Surrogate-model predictions

{"compound": "TiAl3 (001) [I4/mmm]/HoMg (110) [Pm-3m] interface", "method": "surrogate r2SCAN+rVV10", "separation work [J/m2]": 2.59}
{"compound": "HfRu (110) [Pm-3m]/CaI2 (0001) [P-3m1] interface", "method": "surrogate r2SCAN+rVV10", "remark": "this method failed a lab check: work of separation", "separation work [J/m2]": 0.22}
{"compound": "TiC (100) [Fm-3m]/PaN (111) [Fm-3m] interface", "method": "surrogate r2SCAN+rVV10", "separation work [J/m2]": 3.48}
{"compound": "Cmcm Fe3Al2Si4(010) on Pm-3m TbMg(100)", "method": "surrogate r2SCAN+rVV10", "separation work [J/m2]": 3.22}
{"compound": "Ag (100) [Fm-3m]/CaAl4O7 (110) [C2/c] interface", "method": "surrogate r2SCAN+rVV10", "remark": "this method failed a lab check: work of separation", "separation work [J/m2]": 1.09}
{"compound": "Ti2GaC (10-10) [P63/mmc]/Pd (100) [Fm-3m] interface", "method": "surrogate r2SCAN+rVV10", "separation work [J/m2]": 3.4}
{"compound": "SrNbO3 (010) [Pnma]/LiTl (110) [Pm-3m] interface", "method": "surrogate r2SCAN+rVV10", "separation work [J/m2]": 1.2}
{"compound": "Nb-terminated NbB2 (0001)–Tl (0001) interface", "method": "surrogate r2SCAN+rVV10", "remark": "this method has passed no lab check, and failed one on pairs that react", "ideal work of separation (W_sep) [J/m2]": 2.39}
{"compound": "W2C (010) [Pbcn]/Ag2SiO3 (010) [P212121] interface", "method": "surrogate r2SCAN+rVV10", "remark": "this method failed a lab check: work of separation", "separation work [J/m2]": 3.35}
{"compound": "Hf5Ge3 (10-10) [P63/mcm]/NaInS2 (10-14) [R-3m] interface", "method": "surrogate r2SCAN+rVV10", "remark": "this method failed a lab check: work of separation", "separation work [J/m2]": 2.15}
{"compound": "Pnma YScO3(100) on R3c BiFeO3(11-20)", "method": "surrogate r2SCAN+rVV10", "separation work [J/m2]": 2.83}
{"compound": "Fm-3m Rh2P(111) on P-62m Pd2Si(0001)", "method": "surrogate r2SCAN+rVV10", "separation work [J/m2]": 3.28}
{"compound": "TiRu (110) [Pm-3m]/BaAg2 (011) [Imma] interface", "method": "surrogate r2SCAN+rVV10", "separation work [J/m2]": 1.99}
{"compound": "I4/mmm TiH2(101) on I4/mmm MoSi2(001)", "method": "surrogate r2SCAN+rVV10", "separation work [J/m2]": 2.43}
{"compound": "CaCN2 (11-20) [R-3m]/CsAgO (110) [I4/m] interface", "method": "surrogate r2SCAN+rVV10", "separation work [J/m2]": 0.75}
{"compound": "MoN (11-20) [P63mc]/Ni2Ge (001) [Pnma] interface", "method": "surrogate r2SCAN+rVV10", "separation work [J/m2]": 3.7}
{"compound": "I4/m Ba2CaWO6(101) on P63/mmc MoTe2(0001)", "method": "surrogate r2SCAN+rVV10", "separation work [J/m2]": 0.41}
{"compound": "V6Si5 (110) [Ibam]/RuAl (111) [Pm-3m] interface", "method": "surrogate r2SCAN+rVV10", "separation work [J/m2]": 5.65}
{"compound": "Im-3m Cs(110) on Cmcm CsCuO(100)", "method": "surrogate r2SCAN+rVV10", "remark": "this method failed a lab check: work of separation", "separation work [J/m2]": 0.37}
{"compound": "W (110) [Im-3m]/LaRhO3 (001) [Pnma] interface", "method": "surrogate r2SCAN+rVV10", "remark": "this method failed a lab check: work of separation", "separation work [J/m2]": 4.3}
{"compound": "Ni3Ge (110) [Pm-3m]/MgSe (100) [Fm-3m] interface", "method": "surrogate r2SCAN+rVV10", "remark": "this method failed a lab check: work of separation", "separation work [J/m2]": 1.73}
{"compound": "TaAs2 (10-1) [C2/m]/Pt2Ge (10-10) [P-62m] interface", "method": "surrogate r2SCAN+rVV10", "separation work [J/m2]": 2.03}
{"compound": "W (110) [Im-3m]/YScO3 (001) [Pnma] interface", "method": "surrogate r2SCAN+rVV10", "remark": "this method failed a lab check: work of separation", "separation work [J/m2]": 2.38}
{"compound": "BaAg5 (0001) [P6/mmm]/HfTe2 (0001) [P-3m1] interface", "method": "surrogate r2SCAN+rVV10", "separation work [J/m2]": 0.87}
{"compound": "F-43m ZnS(110) on Ima2 Ca2Ga2O5(010)", "method": "surrogate r2SCAN+rVV10", "separation work [J/m2]": 1.3}
{"compound": "GaN (0001)A [P63mc]/V2O5 (001) [P21/m] interface", "method": "surrogate r2SCAN+rVV10", "separation work [J/m2]": 0.72}
{"compound": "P63/mmc CuS(0001) on I4/mmm Bi2O2Se(112)", "method": "surrogate r2SCAN+rVV10", "remark": "this method failed a lab check: work of separation", "separation work [J/m2]": 0.81}
{"compound": "MgAu (111) [Pm-3m]/ZrRu (100) [Pm-3m] interface", "method": "surrogate r2SCAN+rVV10", "separation work [J/m2]": 2.96}
{"compound": "YB12 (111) [Fm-3m]/Ta5N6 (0001) [P63/mcm] interface", "method": "surrogate r2SCAN+rVV10", "separation work [J/m2]": 4.1}
{"compound": "GdSb (100) [Fm-3m]/B6P (10-11) [R-3m] interface", "method": "surrogate r2SCAN+rVV10", "remark": "this method failed a lab check: work of separation", "separation work [J/m2]": 2.28}
{"compound": "Mo2C (101) [Pbcn]/MgAl2C2 (0001) [P-3m1] interface", "method": "surrogate r2SCAN+rVV10", "remark": "this method failed a lab check: work of separation", "separation work [J/m2]": 2.67}
{"compound": "Nb (111) [Im-3m]/YGe (001) [Cmcm] interface", "method": "surrogate r2SCAN+rVV10", "separation work [J/m2]": 2.88}